SnTe(100) [Fm3̄m]/La₂SiO₅(010) [P2₁/c] | ML-r²SCAN+rVV10 | interface dipole: 0.91 eV
V₂AlC(0001) [P6₃/mmc]/AgCoO₂(0001) [P6₃/mmc] | ML-r²SCAN+rVV10 | interface dipole: 0.81 eV
YCuO₂(112̄0) [P6₃/mmc]/ThO₂(110) [Fm3̄m] | ML-r²SCAN+rVV10 | interface dipole: 0.92 eV
BeS(110) [F4̄3m]/ZrSe₂(0001) [P3̄m1], coincidence cell 2 | ML-r²SCAN+rVV10 | interface dipole: -0.03 eV
AuSn(101̄1) [P6₃/mmc]/CrI₃(0001) [R3̄] | ML-r²SCAN+rVV10 | interface dipole: -0.35 eV
ErNiSb(110) [F4̄3m]/C(110) [Fd3̄m] | ML-r²SCAN+rVV10 | interface dipole: -2.22 eV
ZnTe(110) [F4̄3m]/BP(100) [F4̄3m] | ML-r²SCAN+rVV10 | interface dipole: -0.82 eV
SrO(100) [Fm3̄m]/BP(100) [F4̄3m] | ML-r²SCAN+rVV10 | interface dipole: -3.89 eV
SnO(001) [P4/nmm]/MgBr₂(0001) [P3̄m1] | ML-r²SCAN+rVV10 | interface dipole: 0.07 eV
ZrC(100) [Fm3̄m]/TeO₂(101) [P4₁2₁2] | ML-r²SCAN+rVV10 | interface dipole: -0.69 eV
Pnma SrRuO3(100) on Pmn21 Ag3PS4(100) | ML-r²SCAN+rVV10 | interface dipole: -0.07 eV
Ta₃N₅(001) [Cmcm]/TiO₂(101) [I4₁/amd], coincidence cell 2 | ML-r²SCAN+rVV10 | interface dipole: -0.79 eV
TaSi₂(0001) [P6₄22]/CdS(101̄0) [P6₃mc], coincidence cell 3 | ML-r²SCAN+rVV10 | interface dipole: -0.60 eV
I4/mmm In(110) on R-3c InF3(01-12) | ML-r²SCAN+rVV10 | interface dipole: -1.44 eV
C2/m AlNbO4(20-1) on P3121 Te(10-10) | ML-r²SCAN+rVV10 | interface dipole: 0.28 eV
P-3m1 BaMg2As2(0001) on Fm-3m ZrO2(111) | ML-r²SCAN+rVV10 | interface dipole: -0.14 eV